# Neural-network predictions for real and hypothetical materials (not first-principles results)

[ML-r2SCAN] Sn5Fe2Ag (I4/mcm): shear modulus = 25.7 GPa
[ML-r2SCAN+rVV10 with HSE06 band edges] Na(110) on WO3(−101) (monoclinic tungsten trioxide structure): electron barrier = -0.13 eV
[an ML model of a dielectric-dependent hybrid+SOC] β-Al0.25Ga1.75O3/β-Al0.5In0.5GaO3 on β-Al1.25In0.25Ga0.5O3(001) (remark: this method failed a lab check): electron barrier from the first layer into the second = -0.28 eV
[ML-r2SCAN] BaPd2Se4 (P21/m), (10-2) surface: ionization potential = 4.63 eV
[ML-r2SCAN+U] AlCo2CuF12 (P1): mean electron effective mass = 13.7 electron masses
[ML-r2SCAN+U] Rb2CaCuAgSnF9 (P1): formation energy = -2.69 eV per atom
[an ML model of a learned potential] melt-quenched amorphous Si-Ta-O-N (cation ratio Si:Ta = 82:18, N/(N+O) = 0.05): density = 3.14 g/cm³
[ML-r2SCAN, quasi-harmonic to first order] Sc3ZnC4 (Immm): mean linear thermal expansion at 300 K by r2SCAN = 8.6 10⁻⁶/K
[ML-r2SCAN] LiAlSbC3N7 (Pm), Sb_N + N_Sb antisite pair, charge: 0: energy to exchange two nearby atoms = 5.06 eV
[ML-r2SCAN+rVV10 with HSE06 band edges] InP(110) (F-43m) with a RuTe2(110) (Pa-3) overlayer: valence offset (film less substrate) = -0.10 eV
[an ML model of the study of adsorption in HSE06+D4 (starting from r2SCAN's structures)] (211)-oriented BaIrGa surface (Pnma): adsorption energy of O by HSE06+D4 = -0.89 eV
[ML-HSE06+SOC] Al0.25Ga0.75As/In0.125Al0.4375Ga0.4375Sb on Al0.125Ga0.875Sb(001) (remark: this method failed a lab check): hole barrier from the first layer into the second = -0.24 eV